Estimates for ideal, clean interfaces

{"compound": "ZrAl3 (101) (I4/mmm) deposited on LiI (110) (Fm-3m)", "method": "ML-estimated r2SCAN+rVV10", "remark": "this method failed a lab check: work of separation", "ideal work of separation [J/m²]": 0.44}